Predictions of a model fitted to DFT.

Task: estimate the ML-r2SCAN+rVV10 with HSE06 band edges result for CuZn (110) in contact with WO<sub>3</sub> (−101) (monoclinic tungsten trioxide structure).
Answer: electron injection barrier 0.0 eV

Task: estimate the ML-r2SCAN+rVV10 with HSE06 band edges result for Pd (111) in contact with HfO<sub>2</sub> (−111) (baddeleyite structure).
Answer: electron injection barrier 2.6 eV

Task: estimate the ML-r2SCAN+rVV10 with HSE06 band edges result for Pb (001) in contact with MgF<sub>2</sub> (110) (rutile structure).
Answer: electron injection barrier 2.3 eV

Task: estimate the ML-r2SCAN+rVV10 with HSE06 band edges result for Rh(001) on Ta2O5(100) (B-type pentoxide structure).
Answer: electron injection barrier 1.4 eV